ML estimates for possibly hypothetical materials.

- O₈SbTaY₂ (P4₂/mnm), (100) slab: ML-r²SCAN ionization energy 7.41 eV
- BaZn12Sb3Te6I5 (I-42m), (101) surface: ML-r²SCAN ionization energy 5.32 eV
- ZnBr2 (Pa-3), (111) surface: ML-r²SCAN ionization energy 7.16 eV
- Ba₁₂GeHg₂O₂₂Ti₃ (Pc), (110) slab: ML-GGA-PBEsol ionization energy 3.82 eV
- HoInSb₂ (P-4m2), (112) slab: ML-r2SCAN+rVV10 (remark: 4f levels left out) ionization energy 4.65 eV
- Ga₂MgN₄Sn (I-4), (101) slab: ML-r²SCAN ionization energy 4.99 eV
- Y2Pb2O7 (Fd-3m), (211) surface: ML-r2SCAN+rVV10 ionization energy 5.48 eV
- Fe2As3O10 (P21/m), (102) surface: ML-r2SCAN+U ionization energy 6.85 eV
- CuTe₅Y₃ (Pbam), (100) slab: ML-r2SCAN+rVV10 ionization energy 5.27 eV
- F₂Zn (Pa-3), (100) slab: ML-r2SCAN+rVV10 ionization energy 8.37 eV
- C₆H₂₁BN₃P (Cc), (110) slab: ML-r²SCAN ionization energy 5.32 eV
- Bi₂O₆Se (Cmce), (101) slab: ML-r²SCAN ionization energy 6.64 eV